Estimated by a model fitted to DFT

1. BaS3(100) on InP(111)A: estimated r2SCAN+rVV10 work of separation per unit area 1.18 J/m²
2. I4/mcm Hf2Si(001) on Fm-3m HfC(100): estimated r2SCAN+rVV10 work of separation per unit area 3.64 J/m²
3. NdZn(100) on Sn2S3(001): estimated r2SCAN+rVV10 (remark: this method failed a lab check: work of separation) work of separation per unit area 3.32 J/m²
4. Fm-3m NiSi2(111) on Fm-3m LiF(100): estimated r2SCAN+rVV10 (remark: this method failed a lab check: work of separation) work of separation per unit area 0.26 J/m²
5. SrTl(100) on Sc2Si2O7(010): estimated r2SCAN+rVV10 (remark: this method failed a lab check: work of separation) work of separation per unit area 1.23 J/m²
6. NbSe2(0001) on Os(0001): estimated r2SCAN+rVV10 work of separation per unit area 1.76 J/m²
7. AuSn4(010) on Nb3B4(001): estimated r2SCAN+rVV10 work of separation per unit area 2.61 J/m²
8. Fm-3m Ca(100) on P63mc InN(10-10): estimated r2SCAN+rVV10 (remark: this method failed a lab check: work of separation) work of separation per unit area 2.09 J/m²
9. Ti2O3(0001) on Pd5B2(201): estimated r2SCAN+rVV10 work of separation per unit area 2.63 J/m²
10. Nb(110) on Hf5Si3(10-11): estimated r2SCAN+rVV10 work of separation per unit area 3.79 J/m²
11. LaRh2(110) on HfB2(10-11): estimated r2SCAN+rVV10 work of separation per unit area 3.82 J/m²
12. Fe3Al2Si4(010) on PtGe2(110): estimated r2SCAN+rVV10 work of separation per unit area 2.46 J/m²